Surrogate-model predictions

1. bulk 2H-MoS2, F_S-P_Mo complex: ML-HSE06 neutral-state association energy 1.37 eV
2. θ-Al2O3, C_Al-Na_Al pair: surrogate HSE06 binding energy of the complex formed via C_Al(+1) + Na_Al(-2) → C_Al–Na_Al(-1) 1.8 eV
3. β-Ga2O3, iodine in place of one oxygen atom next to a sodium atom at an interstitial site: estimated HSE06 binding energy (positive if they attract) (Fermi level at the host's own trapped hole's level) -0.72 eV
4. zinc-blende SiGe (F-43m), fluorine interstitial paired with interstitial lithium, an ordered alloy: estimated HSE06 energy gain upon F_i(+1) + Li_i(+1) → F_i–Li_i(+2) -0.04 eV
5. zinc-blende InP (F-43m), F_P substitutional defect adjacent to the P monovacancy: estimated HSE06 pair binding energy at total charge 0 0.95 eV
6. monoclinic HfO2, Al_Hf-Sr_Hf complex: ML-HSE06 binding energy of the pair in charge state -1 1.77 eV
7. 2H-WSe2 (P63/mmc), O_Se substitutional defect paired with Sr occupying one W site at nearest-neighbour distance: surrogate HSE06 binding energy, neutral complex from neutral partners 1.25 eV
8. α-quartz SiO2 (P3221), C at a site normally held by Si immediately neighbouring Y substituting for Si: surrogate HSE06 binding energy, neutral complex from neutral partners 1.52 eV
9. anatase TiO2, Te_O substitutional defect adjacent to the Nb-on-Ti substitution: ML-predicted HSE06 energy lowering upon pairing, Nb_Ti(+1) + Te_O(0) → Nb_Ti–Te_O(+1) -0.01 eV
10. monoclinic ZrO2, Mg on Zr's site next to interstitial O: estimated HSE06 binding energy (positive if they attract) (Mg_Zr(0) + O_i(0) → Mg_Zr–O_i(0)) 1.25 eV
11. hexagonal La2O3 (P-3m1), Ti on La's site next to Zr on La's site: surrogate HSE06 binding energy of the complex formed via Ti_La(-1) + Zr_La(-1) → Ti_La–Zr_La(-2) 0.28 eV
12. zinc-blende GaP, one Li atom in an interstitial position next to an extra C atom between lattice sites: surrogate HSE06 binding energy (positive if they attract) (C_i(-2) + Li_i(+1) → C_i–Li_i(-1)) 1.54 eV